# Output of a DFT surrogate for possibly hypothetical materials (not first-principles results)

With ML-r2SCAN+rVV10, we obtain for ML palladium disulfide/zinc(0001) an unrelaxed W_sep of 0.48 J m⁻².

With ML-r2SCAN+rVV10, we obtain for ML bismuth oxychloride/rhodium(100) an unrelaxed W_sep of 0.77 J m⁻².

With ML-r2SCAN+rVV10, we obtain for ML WSSe (S side down)/Cu3Au(111) an unrelaxed W_sep of 0.72 J m⁻².

With ML-r2SCAN+rVV10, we obtain for ML zirconium diselenide/Td-MoTe2 an unrelaxed W_sep of 0.27 J m⁻².

With ML-r2SCAN+rVV10, we obtain for monolayer MoS2 on In(101) an unrelaxed W_sep of 0.46 J m⁻².

With ML-r2SCAN+rVV10, we obtain for ML platinum ditelluride/PtTe an unrelaxed W_sep of 0.45 J m⁻².

With ML-r2SCAN+rVV10, we obtain for monolayer WSi2N4 on 1T-TaSe2 an unrelaxed W_sep of 0.31 J m⁻².

With ML-r2SCAN+rVV10, we obtain for ML WSSe (Se side down)/magnesium(10-10) an unrelaxed W_sep of 0.43 J m⁻².

Calculations on ML α-In2Se3 (octahedral indium down)/ruthenium(11-20) with ML-r2SCAN+rVV10 yield an unrelaxed W_sep of 4.66 J m⁻².

With ML-r2SCAN+rVV10, we obtain for ML gallium telluride/ruthenium aluminide (110) an unrelaxed W_sep of 1.36 J m⁻².

With ML-r2SCAN+rVV10, we obtain for monolayer PtS2 on Y(0001) an unrelaxed W_sep of 4.60 J m⁻².

Calculations on monolayer MoSSe (Se side down) on Cu3Au(111) with ML-r2SCAN+rVV10 yield an unrelaxed W_sep of 0.75 J m⁻².

Calculations on ML zirconium disulfide/HfSiS with ML-r2SCAN+rVV10 yield an unrelaxed W_sep of 0.27 J m⁻².

With ML-r2SCAN+rVV10, we obtain for monolayer SnSe2 on Zn(0001) an unrelaxed W_sep of 0.65 J m⁻².

Calculations on ML palladium diselenide/copper(111) with ML-r2SCAN+rVV10 yield an unrelaxed W_sep of 1.87 J m⁻².

Calculations on monolayer MoSi2N4 on Pd(111) with ML-r2SCAN+rVV10 yield an unrelaxed W_sep of 0.61 J m⁻².

Calculations on ML α-In2Se3 (octahedral indium down)/iridium(100) with ML-r2SCAN+rVV10 yield an unrelaxed W_sep of 3.50 J m⁻².

Calculations on monolayer MoSSe (S side down) on Ir(111) with ML-r2SCAN+rVV10 yield an unrelaxed W_sep of 1.41 J m⁻².

With ML-r2SCAN+rVV10, we obtain for monolayer ZrS2 on Sn(100) an unrelaxed W_sep of 0.47 J m⁻².

With ML-r2SCAN+rVV10, we obtain for monolayer SnO on ZrTe2 an unrelaxed W_sep of 0.21 J m⁻².

Calculations on ML zirconium diselenide/AuIn2(111) with ML-r2SCAN+rVV10 yield an unrelaxed W_sep of 0.57 J m⁻².

With ML-r2SCAN+rVV10, we obtain for ML bismuth selenide/magnesium(0001) an unrelaxed W_sep of 2.07 J m⁻².

With ML-r2SCAN+rVV10, we obtain for ML WSi2N4/arsenic(0001) an unrelaxed W_sep of 0.27 J m⁻².

With ML-r2SCAN+rVV10, we obtain for monolayer BiOCl on Mg(0001) an unrelaxed W_sep of 0.33 J m⁻².

With ML-r2SCAN+rVV10, we obtain for monolayer ZrS2 on Cu(111) an unrelaxed W_sep of 1.16 J m⁻².

Calculations on ML tin monosulfide/iridium(111) with ML-r2SCAN+rVV10 yield an unrelaxed W_sep of 1.86 J m⁻².

Calculations on ML tin monoxide/cobalt(10-10) with ML-r2SCAN+rVV10 yield an unrelaxed W_sep of 1.62 J m⁻².

With ML-r2SCAN+rVV10, we obtain for ML tin selenide/tin(101) an unrelaxed W_sep of 0.54 J m⁻².

With ML-r2SCAN+rVV10, we obtain for ML antimonene/tin(100) an unrelaxed W_sep of 0.44 J m⁻².

Calculations on ML gallium selenide/gold(111) with ML-r2SCAN+rVV10 yield an unrelaxed W_sep of 0.50 J m⁻².

With ML-r2SCAN+rVV10, we obtain for monolayer SnSe on Td-MoTe2 an unrelaxed W_sep of 0.36 J m⁻².

Calculations on ML molybdenum diselenide/1T-TaS2 with ML-r2SCAN+rVV10 yield an unrelaxed W_sep of 0.34 J m⁻².